About these data: all values are estimated by a machine-learned model of the named method and are neither calculated nor measured. Some random noise has been added.

ML-predicted HSE06 predicts the complex binding energy (sum of the two neutral formation energies minus that of the neutral pair) for an interstitial Ni atom directly beside Te substituting for O in monoclinic ZrO2 to be 0.2 eV.
Result for the 1NN complex of the H_O substitutional defect with the As-on-O substitution in GeO2 (P42/mnm), ML-predicted HSE06 level, pair binding strength (energy by which the neutral pair lies below its separate neutral constituents): 0.78 eV.
Here the binding energy (cost of moving the two defects far apart, all species neutral) for the 1NN complex of one Pd atom in an interstitial position with the Zn_Ge substitutional defect in rutile GeO2 is given by ML-predicted HSE06 as 5.24 eV.
Turning to F at an interstitial site adjacent to an interstitial Ru atom in α-Al2O3, the ML-predicted HSE06 association energy (energy released on pairing, with all species neutral) amounts to about 5.6 eV.
